Estimates, from a fitted model

Columns: ML-estimated Debye temperature [K]; ML-estimated thermal conductivity [W/(cm K)]; ML-estimated coefficient of thermal expansion [10⁻⁶/K]
Ir0.94Fe1.06CrGa: 346 0.0453 12
La3ZrAs5: 272 0.064 13
YNaS2O8: 419 0.0277 14
GeNbTiVZr: 337 0.170 8.0
Ga2MnYLi2B16: 844 0.183 7.8
AgSi2Sr: 335 0.125 14
SbW: 294 0.165 8
Ca2.75Er1.25Bi3: 191 0.0145 15
I4/mmm ZnMn2Sr2As2O2: 260 0.0247 16
Zn2CsTe3: 156 0.0113 24
GeRu2: 360 0.073 10
PbLa3: 161 0.076 12
RhTiSb: 332 0.143 9
Zn0.99Cd0.01In2S4: 254 0.0325 11
LuNi0.6732Pd0.0068Si3.13: 469 0.229 11
Fm-3m YAlPd2: 246 0.286 14
Ag4SrP2: 218 0.103 19
RbS2Al: 218 0.0166 22
SmCsN4O12: 236 0.0126 27
LaFe4Si12: 665 0.070 10
CuBi6S9: 191 0.0073 14
N5Pb2B: 193 0.0288 21
GdAsPt: 235 0.081 11
V18OsLu3Al19: 487 0.085 10